Estimated by a model fitted to DFT

crystal	symmetry	case	method	migration barrier [eV]
SiC (silicon carbide)	No. 186	vacancy-mediated molybdenum diffusion on the carbon sublattice, 4H, 3+ charge state	surrogate DFT-r2SCAN	5.74